Surrogate-model predictions (not first-principles results):

* amorphous In17Ge5Te78: ML-r2SCAN+rVV10 (remark: a learned potential made the glass) formation energy relative to the pure elements -0.07 eV atom⁻¹
* amorphous Al<sub>0.52</sub>Si<sub>0.48</sub>O<sub>0.696</sub>N<sub>0.696</sub>: ML-r2SCAN+rVV10 (remark: a learned potential made the glass) formation energy relative to the pure elements -2.09 eV atom⁻¹
* amorphous W<sub>70</sub>Ta<sub>15</sub>Si<sub>15</sub>: ML-DFT (r2SCAN) (remark: a learned potential made the glass) formation energy relative to the pure elements 0.20 eV atom⁻¹
* amorphous Ge<sub>31</sub>As<sub>20</sub>Se<sub>28</sub>S<sub>21</sub>: ML-r2SCAN+rVV10 (remark: a learned potential made the glass) formation energy relative to the pure elements -0.12 eV atom⁻¹
* amorphous Zr<sub>52</sub>Ti<sub>33</sub>B<sub>15</sub>: ML-DFT (r2SCAN) (remark: a learned potential made the glass) formation energy relative to the pure elements -0.02 eV atom⁻¹
* amorphous Fe<sub>19</sub>C<sub>39</sub>N<sub>21</sub>H<sub>21</sub> (2.471 g/cm3): ML-r2SCAN+rVV10 (remark: a learned potential made the glass) formation energy relative to the pure elements 0.11 eV atom⁻¹
* amorphous 37.2B<sub>2</sub>O<sub>3</sub>·28.1La<sub>2</sub>O<sub>3</sub>·34.7HfO<sub>2</sub>: ML-r2SCAN+rVV10 (remark: a learned potential made the glass) formation energy relative to the pure elements -3.32 eV atom⁻¹
* amorphous As54Te24Se22: ML-r2SCAN+rVV10 (remark: a learned potential made the glass) formation energy relative to the pure elements 0.07 eV atom⁻¹
* amorphous Al48Nb31Ti21 oxide: ML-r2SCAN+rVV10 (remark: a learned potential made the glass) formation energy relative to the pure elements -3.10 eV atom⁻¹
* amorphous Si<sub>0.65</sub>La<sub>0.2</sub>B<sub>0.15</sub>O<sub>0.819</sub>N<sub>0.67</sub>: ML-r2SCAN+rVV10 (remark: a learned potential made the glass) formation energy relative to the pure elements -2.19 eV atom⁻¹
* amorphous Ba16Si18La58S8: ML-r2SCAN+rVV10 (remark: a learned potential made the glass) formation energy relative to the pure elements -0.53 eV atom⁻¹
* amorphous Fe72B11Ta17: ML-DFT (r2SCAN) (remark: a learned potential made the glass) formation energy relative to the pure elements 0.08 eV atom⁻¹